Nd$_{2}$O$_{5}$Si [#15] (evaluated at temperature T = 300 K) was studied in ML-r²SCAN, where its C$_{V}$ equals 2.07 MJ/(m³ K).

Li$_{2}$PaS$_{3}$ [#12] was studied in ML-r²SCAN, where its F$_{vib}$(1000 K) equals -367 meV per atom.

Within ML-r2SCAN with HSE06 band edges, Li on Zn's site in ZnP2O6 [C2/c] (in the growth that favours it most) (remark: further charges may be stable) is found to have a formation energy in the 0 charge state with the Fermi level at the valence band maximum of 1.74 eV.

Cl$_{3}$FH$_{4}$Mg$_{3}$O$_{4}$Zn [#2] was studied in ML-r2SCAN+rVV10, where its F$_{vib}$(298 K) equals 94 meV per atom.

Ca3Sc3Si2Pt3Au2 [I4mm] was studied in ML-r²SCAN, where its longitudinal acoustic velocity equals 4.14 km s⁻¹.

Within ML-r2SCAN with spin–orbit coupling, C$_{4}$GaKN$_{4}$ [#88] is found to have a spin-splitting parameter α of the conduction band of 0.0000 eV Å.

In$_{3}$K$_{8}$Na$_{4}$O$_{9}$ [#2] was studied in ML-r²SCAN, where its estimated band gap volume deformation potential equals -2.99 eV.

Pd$_{2}$U$_{2}$Y [#127] was studied in ML-r²SCAN, where its stiffness matrix element C$_{12}$ equals 73 GPa.